Estimates for ideal, clean interfaces

At the ML-predicted r²SCAN+rVV10 level, Pd (111) on a rhombohedral Ga2O3 (01-12) substrate (remark: this method failed a lab check: work of separation) shows a W_sep of 1.77 J m-2.
At the ML-predicted r²SCAN+rVV10 level, ZnO (10-10) on a MgSe (100) substrate shows a W_sep of 0.89 J m-2.
At the ML-predicted r²SCAN+rVV10 level, PtSn (10-11) on a TiN (100) substrate shows a W_sep of 2.04 J m-2.
At the ML-predicted r²SCAN+rVV10 level, TaP (101) on a Na (110) substrate shows a W_sep of 1.77 J m-2.
At the ML-predicted r²SCAN+rVV10 level, TaO2 (100) on a LuPd (110) substrate shows a W_sep of 1.75 J m-2.
According to ML-predicted r²SCAN+rVV10, SrRuO3 (010) on a SiS2 (010) substrate (remark: this method failed a lab check: work of separation) has a W_sep of 0.83 J m-2.
At the ML-predicted r²SCAN+rVV10 level, Rh (111) on a ScBO3 (10-11) substrate (remark: this method failed a lab check: work of separation) shows a W_sep of 0.83 J m-2.
At the ML-predicted r²SCAN+rVV10 level, YbHg (110) on a TiC (100) substrate shows a W_sep of 2.05 J m-2.